Rough figures, taken from calculations and perturbed at random

{"compound": "quartz-type GeO2", "system": "F on O's site next to a vacancy of O", "method": "approximate HSE06", "binding energy of the +1 complex [eV]": 0.13}
{"compound": "anatase TiO2", "system": "Y on Ti's site next to Y on Ti's site", "method": "approximate HSE06", "energy gain upon Y_Ti(0) + Y_Ti(0) → Y_Ti–Y_Ti(0) [eV]": 0.04}
{"compound": "alpha-Al2O3", "space_group": "R-3c", "system": "F_O-V_Al complex", "method": "approximate HSE06", "remark": "v_Al can rearrange into a lower defect", "charge-neutral pair binding energy [eV]": 7.79}
{"compound": "monoclinic HfO2", "space_group": "P21/c", "system": "fluorine in place of one oxygen atom paired with an Y_Hf substitution", "method": "approximate HSE06", "stabilization energy of the pair in F_O(+1) + Y_Hf(0) → F_O–Y_Hf(+1) [eV]": 0.57}